Approximate values from a learned model.

[ML-r²SCAN] tetragonal Y2Mn3In7Re3Pt27 (P4/mmm): electrical resistivity at 300 K = 33.0 μΩ cm